crystal & symmetry & theory & interband contribution to ε2 at 1.5 eV \\
\hline
Dy2CuAs8 & P4/mmm & ML-r²SCAN & 29.6 \\
Sr2CaPd2 & Immm & ML-r²SCAN & 14.2 \\
Ca2Pd4GeSb3 & P-4m2 & ML-r²SCAN & 15.3 \\
Po2Ge4IrPd2S6 & P-31m & ML-r²SCAN+rVV10 & 10.1 \\
Mn3Pt & I4/mmm & ML-r²SCAN & 24.7 \\
Y2Ni2Hg & Immm & ML-r²SCAN & 22.4 \\
MnAu5 & P-62m & ML-r²SCAN & 15.2 \\
YRhTi & Cmcm & ML-r²SCAN & 25.3 \\
Ag3CuAl3 & P63/m & ML-r²SCAN & 34.1 \\
HfTb2Rh & Cmcm & ML-r²SCAN & 24.5 \\
Ru14InSb & P4/mmm & ML-r²SCAN & 58.9 \\
Ti6VCrGe5 & P-31m & ML-r²SCAN & 25.7 \\
Pu6AgAu & Pm-3m & ML-r²SCAN & 36.1 \\
Zr2VTa & P4/mmm & ML-r²SCAN & 26.1 \\
Ba2Ir4GeSb3 & P-4m2 & ML-r²SCAN & 19.4 \\
Si9Ni2Pt & Cmmm & ML-r²SCAN & 25.4 \\